Estimates, from a fitted model

For each compound: ML-estimated Debye temperature [kelvin]; ML-estimated Young's modulus [GPa]; ML-estimated bulk modulus [GPa]
CdCuO2: 343, 120, 120
HfRh2: 297, 240, 220
CCo6Cr6 (space group No. 227): 515, 290, 230
V3Te3S: 257, 90, 60
YSiPt: 303, 170, 140
LaIrI4Si2: 143, 32, 26
Nb0.736Cr0.064CoSb (space group No. 216): 350, 180, 140
PdAsTe: 235, 110, 90
ErPK: 221, 51, 39
Gd12ZnIr7: 182, 77, 80
NaOsS3 (space group Pnma): 256, 64, 57
Os2P: 358, 300, 320
Na7Br3O2: 300, 44, 29
La2MgNi16: 369, 170, 140
MnCo1.8Fe0.2Ge (space group No. 225): 427, 220, 190
Yb2HgSe4: 169, 50, 61